Compound & Method & Remark & Result \\
\hline
a-Ho$_{0.5}$Si$_{0.5}$O$_{1.5}$N$_{0.17}$/GaN interface & ML-r²SCAN with hybrid band edges & a learned potential made the glass; this method failed a lab check; 4f levels left out & conduction band offset (Ho$_{0.5}$Si$_{0.5}$O$_{1.5}$N$_{0.17}$ relative to GaN) 2.6 eV \\
a-B$_{0.7}$P$_{0.3}$O$_{1.8}$/GaN interface & ML-r²SCAN with hybrid band edges & a learned potential made the glass; this method failed a lab check & conduction band offset (B$_{0.7}$P$_{0.3}$O$_{1.8}$ relative to GaN) 4.8 eV \\
a-InO$_{1.09}$N$_{0.27}$/GaN interface & ML-r²SCAN with hybrid band edges & a learned potential made the glass; this method failed a lab check & conduction band offset (In$_1$O$_{1.09}$N$_{0.27}$ relative to GaN) -1.6 eV \\
a-Al$_{0.5}$Si$_{0.5}$Se$_{1.5}$N$_{0.17}$/GaN interface & ML-r²SCAN with hybrid band edges & a learned potential made the glass; this method failed a lab check & conduction band offset (Al$_{0.5}$Si$_{0.5}$Se$_{1.5}$N$_{0.17}$ relative to GaN) 1.9 eV \\